Surrogate-model predictions

crystal; method; remark; separation work [J m-2]
Pm-3n Mo3Ge(111) on R-3m Ge4As2Te7(0001); ML-estimated r2SCAN+rVV10; this method failed a lab check: work of separation; 2.7
Cmcm NiB(010) on Im-3m Cs(110); ML-estimated r2SCAN+rVV10; -; 0.9
Pm-3n Mo3Ge(100) on Pm-3n Mo3Ga(100); ML-estimated r2SCAN+rVV10; -; 5.3
monoclinic Ga2Se3(010) covered by fcc Cu(111); ML-estimated r2SCAN+rVV10; this method failed a lab check: work of separation; 1.3